CrNa3O4Cl [P4/nmm] | ML-r2SCAN meta-GGA | hole effective mass 6.3 m₀
SnAuCa2 [Fm-3m], (110) slab | ML-r2SCAN meta-GGA | vacuum work function 3.23 eV
GaIn3Al4As8 [P-3m1], vacancy on the aluminum sublattice, growth conditions most conducive to defect formation | ML-r²SCAN+rVV10 with HSE06 band edges (remark: further charges may be stable) | defect formation enthalpy with the Fermi energy at midgap 2.04 eV
Fm-3m Co(100)/Fm-3m CrN(100) | ML-r²SCAN+rVV10 (remark: this method failed a lab check) | work of separation (WoS) 2.90 J m-2
a-B74Si11H8Te7 (mass density 2.606 g cm⁻³) | ML-r²SCAN+rVV10 (remark: a learned potential made the glass) | energy of formation ΔEf 0.29 eV per atom
Fe3SeAu4 [P3] | ML-r2SCAN meta-GGA | estimated energy gap 0.00 eV
Pd2La2O5 [P4_2/m], hydrogen interstitial | ML-HSE06 hybrid DFT (remark: further charges may be stable) | transition level ε(0/−1) measured from the VBM 2.44 eV
TiTaTe4 [Cmc2_1], (100) slab | ML-r²SCAN+D4 | γ_surf 0.16 J m-2
GaP/AlSb0.3125As0.6875 heterojunction on InP(001) | ML-HSE06 with spin–orbit coupling (remark: this method failed a lab check) | CBM of the second layer relative to the first layer 0.43 eV
a-Hf0.77B0.16Zr0.07OxNy (N/(N+O) = 0.1) | ML-r2SCAN meta-GGA (remark: a learned potential made the glass) | static dielectric constant 18.3
amorphous Hf0.8Ga0.2O1.9 on InGaAs2 | ML-r²SCAN with hybrid band edges (remark: a learned potential made the glass; this method failed a lab check) | conduction band discontinuity (insulator relative to the semiconductor) 2.66 eV
Sb6Pu2S [P-62m] | ML-r2SCAN meta-GGA | formation energy -0.62 eV per atom
Zr5Ge3 on β-Ga2O3(100) | ML-r²SCAN with HSE06 band edges (remark: this method failed a lab check) | n-type SBH 0.15 eV
C2/m Ga2O3(100) covered by Pa-3 MgSe2(100) | ML-r²SCAN+rVV10 with HSE06 band edges | VBM of the film relative to the substrate 2.38 eV
bilayer PdCl4 | ML-r²SCAN+rVV10 (remark: this method failed a lab check) | reversible work of separation per unit interface area 0.232 J m-2
Au2YF8 [I422], (110) slab | ML-r2SCAN meta-GGA | vacuum work function 7.09 eV
AlAg2Ba [R-3m] | ML-r2SCAN meta-GGA | estimated energy gap 0.00 eV
ZnGaAlTe2O2 [P1] | ML-r²SCAN+rVV10 | hole effective mass 0.57 m₀
PbSnO3/BaGe0.75Ti0.25O3 heterojunction on PbSnO3(001) | an ML model of a dielectric-dependent hybrid with spin–orbit coupling (remark: this method failed a lab check) | CBM of the second layer relative to the first layer -0.62 eV
YCrTeO6 [P21212], (001) surface | ML-r²SCAN+U+rVV10 | IP 5.87 eV
Rb2U3O14Mo2 [P-1] | ML-r2SCAN meta-GGA (remark: without LO-TO splitting) | highest Γ-point phonon frequency 900 cm^-1
BaAg2O2 [I41/amd] | ML-r2SCAN meta-GGA | static relative permittivity 18.0
Ni5Ti9N20Cl6 [P6_3/mmc], (20-21) slab | ML-r2SCAN meta-GGA | γ_surf 0.90 J m-2
Sn3InBa4 [Pmm2] | ML-r²SCAN+rVV10 | bulk modulus K 29.6 GPa
Sc4CSe2S [P2/m] | ML-r2SCAN meta-GGA | plasma frequency 3.21 eV
Fm-3m PbSe(110)/Pmn2_1 Cu2CdSiSe4(110) | ML-r²SCAN+rVV10 (remark: this method failed a lab check) | work of separation (WoS) 0.50 J m-2
interface between AgMg(110) and MoN(0001) | ML-r²SCAN+rVV10 (remark: this method failed a lab check) | interfacial cleavage energy 2.41 J m-2
Co3Li2F8 [C2/m] | ML-r²SCAN+U | estimated energy gap 3.79 eV
Ba2Co(BO3)2 [C2/m] | ML-PBEsol+U (remark: without LO-TO splitting) | highest Γ-point phonon frequency 1219 cm^-1
a-Sb77Te11In7As5 | ML-r²SCAN+rVV10 (remark: a learned potential made the glass) | density 6.13 g/cm^3
AlCd2AgO4 [P-3m1] | ML-HSE06 hybrid DFT | formation energy -1.41 eV per atom
Pd3Ge5P6 [I-43m] | ML-r²SCAN+rVV10 | estimated energy gap 0.19 eV